orthorhombic GaSnBi [Pnma]
functional: ML-r²SCAN+rVV10
estimated electronic band gap: 0.0 eV

triclinic Hf2Zr15Ti3Zn18GaN40 [P1]
functional: ML-r2SCAN
estimated electronic band gap: 0.0 eV

trigonal CsTlZnF6 [P312]
functional: ML-r2SCAN
estimated electronic band gap: 3.6 eV

cubic V2Si3Tc4Mo5 [P4_332]
functional: ML-r2SCAN
estimated electronic band gap: 0.0 eV

Ba2Sr3La15Zn10 [Pmmm]
functional: ML-r2SCAN
estimated electronic band gap: 0.0 eV

monoclinic Li8TlBi2InO12 [P2]
functional: ML-r²SCANh
estimated electronic band gap: 2.5 eV

cubic Ti(HfO3)2 [Pa-3]
functional: ML-r2SCAN
estimated electronic band gap: 3.4 eV

orthorhombic KCd4NiAu [Pmmn]
functional: ML-r2SCAN
estimated electronic band gap: 0.0 eV

monoclinic B11Ta12N9 [Pm]
functional: ML-r2SCAN
estimated electronic band gap: 0.0 eV

trigonal Nb3Se7 [P-3]
functional: ML-r²SCAN+rVV10
estimated electronic band gap: 0.0 eV

monoclinic Rb3HW2O8 [C2/m]
functional: ML-r2SCAN
estimated electronic band gap: 5.4 eV

Ti3BeB5 [P-62m]
functional: ML-r2SCAN
estimated electronic band gap: 0.0 eV

trigonal Y2PtIn6 [P-3m1]
functional: ML-r2SCAN
estimated electronic band gap: 0.0 eV

monoclinic CaPd2Si3 [C2/m]
functional: ML-r2SCAN
estimated electronic band gap: 0.0 eV

monoclinic SrAl2Cl8 [P2/c]
functional: ML-r²SCAN+rVV10
estimated electronic band gap: 6.1 eV

orthorhombic Ra9Li6Mg2Ga3Ag12 [Pnma]
functional: ML-r2SCAN
estimated electronic band gap: 0.0 eV

Cs2GeBr2F4 [I4/mmm]
functional: ML-r2SCAN
estimated electronic band gap: 4.3 eV

tetragonal ordered BeBr0.5Cl1.5 [P-42_1m]
functional: ML-r²SCAN+rVV10
estimated electronic band gap: 6.2 eV

triclinic CoMn2O5 [P-1]
functional: ML-r²SCAN+U
estimated electronic band gap: 0.9 eV

Nb6IrAl [Pm-3]
functional: ML-r2SCAN
estimated electronic band gap: 0.0 eV

orthorhombic PtBeZn2 [Cmcm]
functional: ML-r2SCAN
estimated electronic band gap: 0.0 eV

orthorhombic LiZnAlO4 [Imma]
functional: ML-r²SCAN+rVV10
estimated electronic band gap: 1.6 eV

CuMn3Sn2S8 [R3m]
functional: ML-r²SCAN+D4
estimated electronic band gap: 0.0 eV

triclinic AgIn2GaTe3Se2 [P1]
functional: ML-r²SCAN+rVV10
estimated electronic band gap: 1.1 eV